GeS(001)/AgAlTe2(103) junction; ML-r2SCAN+rVV10 with HSE06 band edges; valence-band offset (film minus the substrate): 0.18 eV
rhombohedral scandium orthoaluminate (R-3), Sn-for-Sc substitution, optimal growth conditions for forming the defect; ML-r2SCAN with HSE06 band edges (remark: further charges may be stable); midgap formation energy: 0.18 eV
Zr48B35Ir13La4 glass; ML-r²SCAN (remark: a learned potential made the glass); formation energy relative to the pure elements: -0.46 eV per atom
rhombohedral Bi2MnSnO6 (R3), Bi vacancy (V_Bi) diffusion, ion charge: 2, path: the easiest; ML-r2SCAN+U on a learned potential's paths; migration barrier: 2.08 eV
orthorhombic IrY2 (Cmce), (111) slab; ML-r²SCAN; E_vac − EF: 2.89 eV
bilayer SnCPH3O3; ML-r2SCAN+rVV10 (remark: this method failed a lab check); work of separation: 0.205 J m⁻²
S77Ca16Si7 glass; ML-r2SCAN with HSE06's shift (remark: a learned potential made the glass; this method failed a lab check); predicted Tauc gap energy ET: 2.72 eV
V on AlN(0001); ML-r2SCAN with HSE06 band edges (remark: this method failed a lab check); n-type SBH: 2.77 eV
Sn3Ir2SeO9 (Imm2); ML-r2SCAN+rVV10; predicted bandgap: 0.00 eV
CdIn2SnAs4 (I-42m); ML-r2SCAN+rVV10; rigidity modulus: 26.9 GPa
tetragonal Ti5WIr4 (P4/mmm), (110) slab; ML-r²SCAN; surface energy per unit area: 2.23 J m⁻²
Sn(100) on AlPO4(10−12) (berlinite structure); ML-r2SCAN+rVV10 with HSE06 band edges; n-type SBH: 2.65 eV
GaAs/Al0.6875Ga0.3125As0.1875P0.8125 on GaAs(110); ML-HSE06+SOC (remark: this method failed a lab check); valence-band offset (first layer minus the second layer): 0.66 eV
orthorhombic Ca5Sc4In7Pd13 (Fmmm); ML-r²SCAN; compression modulus: 84 GPa
tetragonal BaSrMnInO5 (P4mm); ML-r2SCAN+U; formation enthalpy: -2.52 eV per atom
rhombohedral tricalcium tungstate (R-3), Ir-for-W substitution; ML-DD-RSH-CAM (remark: further charges may be stable); trap level Et − Ev (+1/0): 2.01 eV